Surrogate-model predictions

- film of PdGe(011) on K$_{2}$PtS$_{2}$(011): ML-r²SCAN+rVV10 (remark: this method failed a lab check: work of separation) work per unit area to separate the interface into two free surfaces 0.82 J/m²
- film of FePd(101) on ZrGe(010): ML-r²SCAN+rVV10 work per unit area to separate the interface into two free surfaces 2.99 J/m²
- P63/mmc Ti3Al(10-10) on Fm-3m ZrC(100): ML-r²SCAN+rVV10 work per unit area to separate the interface into two free surfaces 2.95 J/m²
- film of PtF$_{4}$(100) on rhombohedral MoS$_{2}$(0001): ML-r²SCAN+rVV10 work per unit area to separate the interface into two free surfaces 0.49 J/m²
- Fm-3m Ca(111) on P-6m2 WN(10-10): ML-r²SCAN+rVV10 work per unit area to separate the interface into two free surfaces 2.37 J/m²
- film of tetragonal GeO$_{2}$(100) on Mg$_{2}$NF(001): ML-r²SCAN+rVV10 work per unit area to separate the interface into two free surfaces 1.06 J/m²
- film of YZn(110) on BaCl$_{2}$(001): ML-r²SCAN+rVV10 (remark: this method failed a lab check: work of separation) work per unit area to separate the interface into two free surfaces 0.68 J/m²
- I4/mcm CuAl2(110) on Pm-3m TbZn(111): ML-r²SCAN+rVV10 work per unit area to separate the interface into two free surfaces 2.93 J/m²
- Fm-3m Ir(111) on R32 Ni3S2(10-11): ML-r²SCAN+rVV10 work per unit area to separate the interface into two free surfaces 2.73 J/m²
- film of Au(110) on YbPd(110): ML-r²SCAN+rVV10 work per unit area to separate the interface into two free surfaces 2.79 J/m²
- film of V$_{3}$Sb(110) on SiO$_{2}$(110) (I$\bar{4}$2d): ML-r²SCAN+rVV10 (remark: this method failed a lab check: work of separation) work per unit area to separate the interface into two free surfaces 2.78 J/m²
- film of IrO$_{2}$(110) on ScAl$_{3}$(110): ML-r²SCAN+rVV10 work per unit area to separate the interface into two free surfaces 4.04 J/m²
- film of FeCo(110) on BeS(110): ML-r²SCAN+rVV10 (remark: this method failed a lab check: work of separation) work per unit area to separate the interface into two free surfaces 1.52 J/m²
- film of Ta(110) on Mo$_{2}$C(010): ML-r²SCAN+rVV10 work per unit area to separate the interface into two free surfaces 5.11 J/m²
- film of Cu(111) on KBrO$_{3}$(11$\bar{2}$0): ML-r²SCAN+rVV10 (remark: this method failed a lab check: work of separation) work per unit area to separate the interface into two free surfaces 0.7 J/m²
- cubic LiBr (110)/orthorhombic LaCrO3 (100) interface: ML-r²SCAN+rVV10 work per unit area to separate the interface into two free surfaces 1.32 J/m²
- film of BaCO$_{3}$(001) on SiC(111)A (F$\bar{4}$3m): ML-r²SCAN+rVV10 work per unit area to separate the interface into two free surfaces 1.46 J/m²
- film of LaNi$_{2}$(100) on Zr$_{3}$GeO$_{8}$(001): ML-r²SCAN+rVV10 (remark: this method failed a lab check: work of separation) work per unit area to separate the interface into two free surfaces 2.5 J/m²
- film of Nb$_{2}$C(100) on Cr$_{2}$O$_{3}$(01$\bar{1}$2): ML-r²SCAN+rVV10 (remark: this method failed a lab check: work of separation) work per unit area to separate the interface into two free surfaces 3.03 J/m²
- film of TaSb$_{2}$(001) on ZrOS(110): ML-r²SCAN+rVV10 (remark: this method failed a lab check: work of separation) work per unit area to separate the interface into two free surfaces 1.73 J/m²
- R-3m Pt2Te3(0001) on Cmcm AgCuS(001): ML-r²SCAN+rVV10 (remark: this method failed a lab check: work of separation) work per unit area to separate the interface into two free surfaces 0.58 J/m²
- film of Bi(01$\bar{1}$2) on Pt(111): ML-r²SCAN+rVV10 work per unit area to separate the interface into two free surfaces 2.61 J/m²
- Pm-3n W(100) on I41/a CaMoO4(001): ML-r²SCAN+rVV10 (remark: this method failed a lab check: work of separation) work per unit area to separate the interface into two free surfaces 2.26 J/m²
- film of Ta(100) on Cu$_{3}$PSe$_{4}$(110): ML-r²SCAN+rVV10 (remark: this method failed a lab check: work of separation) work per unit area to separate the interface into two free surfaces 3.53 J/m²
- film of MnAl(001) on Ta$_{2}$B(001): ML-r²SCAN+rVV10 work per unit area to separate the interface into two free surfaces 4.76 J/m²
- film of ScB$_{12}$(110) on LaNi$_{2}$(110): ML-r²SCAN+rVV10 work per unit area to separate the interface into two free surfaces 4.45 J/m²
- film of Ta(110) on MgSiAs$_{2}$(110): ML-r²SCAN+rVV10 (remark: this method failed a lab check: work of separation) work per unit area to separate the interface into two free surfaces 2.66 J/m²
- film of LaLuO$_{3}$(100) on RbF(100): ML-r²SCAN+rVV10 work per unit area to separate the interface into two free surfaces 0.65 J/m²
- film of t-HfO$_{2}$(001) on orthorhombic perovskite BaTiO$_{3}$(100): ML-r²SCAN+rVV10 work per unit area to separate the interface into two free surfaces 1.66 J/m²
- film of Co$_{2}$MnSi(110) on Bi$_{2}$SiO$_{5}$(100): ML-r²SCAN+rVV10 (remark: this method failed a lab check: work of separation) work per unit area to separate the interface into two free surfaces 1.75 J/m²
- I41md NbP(101) on F-43m ZnTe(110): ML-r²SCAN+rVV10 (remark: this method failed a lab check: work of separation) work per unit area to separate the interface into two free surfaces 1.42 J/m²
- film of Zr$_{5}$Al$_{3}$C(10$\bar{1}$1) on Ni$_{3}$P(100): ML-r²SCAN+rVV10 work per unit area to separate the interface into two free surfaces 3.99 J/m²